Within ML-r²SCAN+rVV10, Cs2La2GeCl7 [P1] (remark: without LO-TO splitting) is found to have a highest phonon wavenumber at q = 0 (without LO–TO splitting) of 272 cm⁻¹.